# A fitted model's guesses for real and hypothetical materials

[ML-r2SCAN+rVV10] Cs₂Se₂ (cesium selenide) (space group P-62m, no. 189): predicted electronic band gap = 1.4 eV